Estimated by a model fitted to DFT

Compound & Method & Remark & Work of separation (WoS) [J/m2] \\
\hline
Fddd TiSi$_{2}$(001)/P6$_{3}$/mmc NiSb(10-11) interface & ML-estimated r2SCAN+rVV10 & - & 3.25 \\
Fm-3m PaN(100)/Pnnm CrB$_{4}$(101) interface & ML-estimated r2SCAN+rVV10 & - & 2.59 \\
Fm-3m HgPo(110) on Fm-3m NaCl(110) & ML-estimated r2SCAN+rVV10 & this method failed a lab check: work of separation & 0.24 \\
R-3m RbHoS$_{2}$(0001)/P4mm BaTiO$_{3}$(100) interface & ML-estimated r2SCAN+rVV10 & - & 0.47 \\
P6$_{3}$/mcm Hf$_{5}$Ge$_{3}$(10-10)/P2$_{1}$/c SrNb$_{2}$O$_{6}$(010) interface & ML-estimated r2SCAN+rVV10 & this method failed a lab check: work of separation & 2.34 \\
Fm-3m Co(100) on F-43m CdTe(100) & ML-estimated r2SCAN+rVV10 & this method failed a lab check: work of separation & 1.71 \\
I4/mmm Gd$_{2}$BiO$_{2}$(103)/Immm K$_{2}$PtS$_{2}$(011) interface & ML-estimated r2SCAN+rVV10 & this method failed a lab check: work of separation & 0.66 \\
I4/mcm CuAl$_{2}$(101)/P-6m2 TaN(10-11) interface & ML-estimated r2SCAN+rVV10 & - & 3.25 \\